Output of a DFT surrogate for materials that may not exist (not simulated directly).

Crystal, Symmetry, System, Functional, Remark, Result
Hg₂In₈SnSe₃S₁₃, "R3m, rhombohedral", "H at an interstitial site, in the growth limit that most favours this defect", ML-r²SCAN with HSE06 band edges, further charges may be stable, defect formation energy E^f for a mid-gap Fermi level 0.19 eV
Sc₂Al₃B₂₀Pt₃Au₂, "P31m, trigonal", -, ML-r²SCAN+rVV10, -, formation energy from the elements -0.32 eV atom⁻¹
Sr₆BeCd₂As₆, "R3, rhombohedral", -, ML-hybrid DFT (HSE06), -, estimated bandgap energy 1.47 eV
DyPdGe, "P6₃mc, hexagonal", -, ML-DFT (r2SCAN), -, K0 108 GPa
Mo host with Se solute at T = 550 K, -, -, ML-DFT (r2SCAN), -, GB segregation free energy -1.49 eV
Tl₂SrSe₂, "R3̄m, rhombohedral", carriers: both, "ML-HSE06 with spin-orbit coupling where it matters, averaged at 300 K, over all directions", -, ⟨mh*⟩ (HSE06) 0.301 mₑ
Zn0.5625Mg0.4375Se0.9375Te0.0625/GaAs0.5625Sb0.4375 on GaAs(001), -, -, ML-HSE06 with spin–orbit coupling, this method failed a lab check, barrier height for electrons going from Zn₀.₅₆₂₅Mg₀.₄₃₇₅Se₀.₉₃₇₅Te₀.₀₆₂₅ to GaAs₀.₅₆₂₅Sb₀.₄₃₇₅ -0.05 eV
In₀.₈₇₅Al₀.₁₂₅As₀.₄₃₇₅Sb₀.₅₆₂₅/CdS₁₋ₓSeₓ (x = 0.6875) interface grown on Hg₀.₆₈₇₅Cd₀.₃₁₂₅Se(001), -, -, ML-HSE06 with spin–orbit coupling, this method failed a lab check, barrier height for electrons going from In₀.₈₇₅Al₀.₁₂₅As₀.₄₃₇₅Sb₀.₅₆₂₅ to CdS₀.₃₁₂₅Se₀.₆₈₇₅ -0.16 eV